Estimated by a model fitted to DFT

Cmcm HfGe2(001) on Cmcm ScGe2(010) | surrogate r2SCAN+rVV10 | work of separation: 2.25 J/m²
Ag(111) on TiSi(210) | surrogate r2SCAN+rVV10 | work of separation: 1.96 J/m²
SrHCl(001) on Cu2CdGeSe4(001) | surrogate r2SCAN+rVV10 | work of separation: 0.4 J/m²
NiSi2(111) on K3P(0001) | surrogate r2SCAN+rVV10 (remark: this method failed a lab check: work of separation) | work of separation: 0.73 J/m²